Approximate values: calculated results with some random noise added.

Checked the approximate DFT (r2SCAN) complex binding energy (positive = bound) for Li_Zn⁻ + Hᵢ⁻ -> (Li_Zn–Hᵢ)²⁻ for the complex formed by a Li atom occupying a Zn lattice site and interstitial H in ZnSe and got about -0.5 eV.
With approximate DFT (r2SCAN), the vacancy formation energy (VFE) for Ga migration by the vacancy mechanism in Ni (Fm-3m, fcc, on Ni's site, paired with a vacancy of Ni) is about 1.8 eV.
With approximate r2SCAN (VASP, on a learned potential's structure, coarse mesh), the grain boundary segregation energy per defect for a Σ3(111) grain boundary in W with H in hole 1 is about -1.11 eV.
If approximate hybrid DFT (HSE06) is used for the complex formed by a Ga atom occupying a Si lattice site and a Sc atom occupying a Si lattice site in 4H-SiC, the resulting transition level ε(0/-) measured from the VBM is 0.46 eV.
The approximate DFT (r2SCAN) functional places the impurity energy at the interface relative to the Si interior for a substitutional Se impurity (Ge or Si site) at the Si₀.₅Ge₀.₅-on-Si(111) interface (1.95×10¹⁴ per cm²) (remark: the alloy is an ordered stand-in) at -0.10 eV.
For reference, the approximate r2SCAN+rVV10 work of separation for Pmn21 Cu2ZnSiS4(010) on P42/ncm AuI(001) is 0.14 J m⁻².
Density functional theory with approximate hybrid DFT (HSE06) puts the 3D migration barrier for In migration by the interstitial mechanism in ZnSe (F-43m, zinc-blende, charge +3) at about 1.46 eV.
Going by approximate DFT (r2SCAN), the lowest obtained energy ΔE_min at 4.54 Å defect spacing and charge -2, measured from the closest-pair configuration for the complex formed by a Sr atom occupying a Hf lattice site and a Ti atom occupying a Hf lattice site in m-HfO₂ should be 0.18 eV.
This section concerns S in a void of the film (site 3, with 3 Ti and 2 Si as neighbours) at a contact of amorphous Ti0.62(Si,Ge)0.38 on Si0.5Ge0.5, sample 4, whose electron injection barrier shift in approximate r2SCAN (VASP, relaxed) is 0.05 eV.
